Estimates, from a fitted model

Columns: ML-estimated formation enthalpy [eV/atom]; ML-estimated modulus of elasticity [GPa]; ML-estimated average volume per atom [Å^3]
LaPS4 = -1.34, 48.8, 24.1
Hf5Pb4 = -0.32, 124, 22.8
Cs7Sb4I19 = -1.01, 15.8, 46.4
Ag4AsI3O14 = -0.43, 38.6, 14.66
Cs3Cd2Br7 = -1.63, 19.7, 36.3
Ag3P (Pmm2) = 0.03, 69, 17.24
MoF4 = -2.50, 57, 12.94
TbOF = -4.21, 181, 13.45
Nd2Hf2S7 (Fd-3m) = -2.09, 102, 22.2
K3Mg9P7 = -0.83, 60, 23.4
CsIBr2 = -1.17, 12.5, 39.3
NbI4 = -0.53, 23.6, 36.5
AgAsCO = -0.16, 21.0, 18.83
Na3Re3SnPbS15 = -0.57, 32.5, 23.8
Sr6ErZn3SbAs6 = -1.08, 75, 26.6
CsAuCl4 = -1.09, 13.0, 31.0
CeIr2S6 = -0.95, 122, 18.70
RbBrO2F2 = -1.16, 20.3, 18.51
Sr3Sb2 = -1.14, 46.8, 36.7
Y3LuIrO8 = -3.21, 176, 12.67
Li2Eu = -0.03, 14.2, 29.9
Bi2H6 = 0.28, 18.6, 16.32
CdS2O5 (C2/c) = -1.38, 36.3, 14.83
Tl5Ni6Pd6 = -0.11, 107, 15.37
Ho2Bi5 = -0.56, 49.6, 29.4
KN8 (Fddd) = 0.31, 25.3, 14.88
LaSmS3 = -2.41, 87, 24.0
CsAl = -0.02, 14.7, 45.3
Ti2ZrO6 = -3.43, 229, 10.95
Dy2Mn17 = -0.07, 160, 14.30
GaCu = -0.13, 132, 14.09
CoCu = 0.07, 164, 11.46